Within ML-r²SCAN, monoclinic K2TiS3 (No. 12) is found to have a high-frequency dielectric constant ε∞ (r2SCAN) of 4.9. Within ML-r²SCAN, hexagonal Sc6Zn3Cu2Rh (No. 194) is found to have an incompressibility of 92 GPa. Bi(0001) in contact with LiYF4(101) was studied in ML-r2SCAN+rVV10 with HSE06 band edges, where its electron barrier height equals 4.2 eV. The (110) surface of YIr3O4 (Pm-3n) was studied in ML-r²SCAN, where its DFT-r2SCAN NH2 adsorption energy equals -0.8 eV.